Neural-network predictions for real and hypothetical materials (not calculations)

Compound & Space group & System & Method & Remark & Result \\
\hline
CrS2F2 (001) & No. 14 & from the bulk band edges & ML-DFT-HSE06 & - & ionization energy 6.84 eV \\
Pr7ZrTiCo7Sb15 & No. 86 & - & ML-DFT-HSE06 & 4f levels left out & estimated energy band gap 0.00 eV \\
amorphous Sc63Si37 oxide & - & - & an ML model of a learned potential & - & density ρ 3.25 g/cc \\
Rh3BeAl2 & No. 123 & - & ML-DFT-r2SCAN & - & heat of formation -1.04 eV per atom \\
B6As & R-3m & interstitial H, in the growth that favours it most & ML-r²SCAN with HSE06 band edges & further charges may be stable & formation energy (EF = Eg/2) 2.26 eV \\
glassy silicon boron aluminum germanium oxide (B/(Si+B+Al+Ge) = 0.2, Al/(Si+B+Al+Ge) = 0.1, Ge/(Si+B+Al+Ge) = 0.07) & - & - & ML-DFT-r2SCAN & a learned potential made the glass & total dielectric constant (electronic + ionic) 4.03 \\
Ce(001)/Ti2N(110) (anti-rutile type) & - & - & ML-r²SCAN+rVV10 & this method failed a lab check & work of separation 2.91 J m-2 \\
Si4Ni17Ag9Rh & R-3m & neutral Ni vacancy, Ni-rich & ML-DFT-r2SCAN & - & formation enthalpy 0.57 eV \\
Al2O3 with a Si overlayer & - & - & ML-DFT-r2SCAN & a learned potential made the glass; this method failed a lab check & Φm,eff 3.90 eV \\
Na2Cd3CeS6 & No. 12 & - & ML-r²SCAN+rVV10 & - & mh 1.62 m0 \\
C9H8Br2O & No. 9 & - & ML-r²SCAN+rVV10 & - & mh 6.8 m0 \\
BaGa2Si2O8 & No. 15 & Ge incorporated on the Ga sublattice, in the growth limit that most favours this defect & ML-r²SCAN with HSE06 band edges & further charges may be stable & formation energy (EF = Eg/2) -0.10 eV \\
Rb3Al3Ge2RuO12 & No. 176 & - & ML-r²SCAN+U & - & estimated energy band gap 1.15 eV \\
body-centered cubic tantalum & - & dilute limit of W doping & ML-DFT-r2SCAN & - & impurity solution energy relative to its pure element -0.17 eV \\
1L-HfSe2 supported on Zr(0001) & - & - & ML-r²SCAN+rVV10 & - & unrelaxed work of adhesion 2.17 J m-2 \\
amorphous Si47Se35Ti18 oxide & - & - & ML-r²SCAN with HSE06's shift & a learned potential made the glass; this method failed a lab check & estimated Tauc bandgap Eg 4.34 eV \\
ordered V3In0.5Ga0.5 (210) & No. 200 & - & ML-DFT-r2SCAN & - & specific surface energy 2.03 J m-2 \\
amorphous SiO2–HfO2 dielectric stack incorporating a layer of Ac–B–O with cation fractions of 75% Ac and 25% B & - & - & ML-DFT-r2SCAN & a learned potential made the glass; this method failed a lab check; the HfO2 is largely crystalline & threshold voltage shift -0.541 V \\
HfNb2B6 & No. 12 & - & ML-r²SCAN+rVV10 & - & bulk modulus 280 GPa \\
Sc16Ge7BSe32 (100) & No. 215 & - & ML-DFT-r2SCAN & - & specific surface energy 0.35 J m-2 \\
RaMg(CO3)2 & No. 166 & - & ML-DFT-r2SCAN & - & mean linear CTE at 300 K 13.9 ×10⁻⁶ K⁻¹ \\
Hg2FeGaO4 & No. 164 & Fe vacancy, in the growth limit that most favours this defect & ML-r²SCAN with HSE06 band edges & further charges may be stable & formation energy (EF = Eg/2) 3.55 eV \\
BaPt6Au4 & No. 187 & - & ML-DFT-r2SCAN & - & estimated energy band gap 0.00 eV \\
two-layer Ti2PTe2 & - & - & ML-r²SCAN+rVV10 & this method failed a lab check & work of separation 0.371 J m-2 \\